Estimated by a model fitted to DFT

According to ML-r²SCAN+rVV10, a Pt3Si (11-1)/Re (0001) junction has a work of separation of 4.71 J/m². At the ML-r²SCAN+rVV10 level, a Nb3Pt (110)/InTaO4 (110) junction (remark: this method failed a lab check: work of separation) shows a work of separation of 3.2 J/m². At the ML-r²SCAN+rVV10 level, a Co2MnSi (110)/YGa2 (10-11) junction shows a work of separation of 2.81 J/m². According to ML-r²SCAN+rVV10, Au (111)/Sb2O3 (100) (remark: this method failed a lab check: a work of adhesion's change between two substrates) has a work of separation of 0.57 J/m². At the ML-r²SCAN+rVV10 level, a ScAl3 (110)/NaBr (100) junction (remark: this method failed a lab check: work of separation) shows a work of separation of 0.4 J/m². According to ML-r²SCAN+rVV10, a hexagonal BN (0001)/CaGe2O5 (100) junction has a work of separation of 0.35 J/m². According to ML-r²SCAN+rVV10, a CaZn2As2 (0001)/BaTe (100) junction has a work of separation of 0.63 J/m². At the ML-r²SCAN+rVV10 level, Pmmn RuB2(110) on Fm-3m Co2MnGa(110) shows a work of separation of 4.39 J/m². According to ML-r²SCAN+rVV10, Ibam Ti6Ge5(010) on Im-3m Nb(110) has a work of separation of 3.75 J/m². According to ML-r²SCAN+rVV10, a V3B4 (110)/Pt2Si (101) junction has a work of separation of 3.1 J/m². According to ML-r²SCAN+rVV10, P-421c Pd4S(100) on R-3m Sr3V2O8(01-12) (remark: this method failed a lab check: work of separation) has a work of separation of 1.06 J/m². At the ML-r²SCAN+rVV10 level, a PbTe (110)/Lu2Si2O7 (010) junction shows a work of separation of 0.82 J/m². At the ML-r²SCAN+rVV10 level, a Ta3B2 (100)/HfRu (100) junction shows a work of separation of 6.27 J/m². At the ML-r²SCAN+rVV10 level, Pb (111)/Al-terminated V2AlC (0001) (remark: this method has passed no lab check, and failed one on pairs that react) shows a work of separation of 1.39 J/m². At the ML-r²SCAN+rVV10 level, a ZnAl2O4 (110)/ZnCr2O4 (110) junction shows a work of separation of 4.42 J/m². At the ML-r²SCAN+rVV10 level, P63/mmc Nb2AlC(0001) on Pnma YScO3(110) (remark: this method failed a lab check: work of separation) shows a work of separation of 2.1 J/m².